Q: What does ML-r²SCAN+rVV10 give for Al$_{3}$Sc(111) in contact with Si$_{2}$N$_{2}$O(110) (remark: this method failed a lab check)?
A: The W$_{sep}$ is 1.8 J m-2.